Estimated by a model fitted to DFT

We ran ML-r²SCAN+rVV10 on cubic ScB₁₂(100)/cubic Fe₄N(100) and found that its ideal work of separation is 5.5 J/m2. We ran ML-r²SCAN+rVV10 on CsCl-type TbMg(100)/trigonal NiTe₂(0001) and found that its ideal work of separation is 2.7 J/m2. We ran ML-r²SCAN+rVV10 on cubic CoSi₂(110)/rutile-type IrO₂(100) and found that its ideal work of separation is 3.7 J/m2. We ran ML-r²SCAN+rVV10 on monoclinic Pd₇Se₂(101̄)/oP₁₀-CrB₄(101) and found that its ideal work of separation is 3.1 J/m2. When delafossite PtCoO₂(0001)/cubic CdF₂(111) is calculated with ML-r²SCAN+rVV10 (remark: this method failed a lab check: work of separation), the ideal work of separation is 1.9 J/m2. We ran ML-r²SCAN+rVV10 on body-centered cubic Li(100)/cubic Ca₃BiN(100) (remark: this method failed a lab check: work of separation) and found that its ideal work of separation is 1.1 J/m2. We ran ML-r²SCAN+rVV10 on tetragonal Ta₂B(101)/rhombohedral LiPb(011̄2) and found that its ideal work of separation is 2.2 J/m2. We ran ML-r²SCAN+rVV10 on Mn5Si3-type Ti₅Si₃(0001)/body-centered cubic Mo(100) and found that its ideal work of separation is 4.3 J/m2.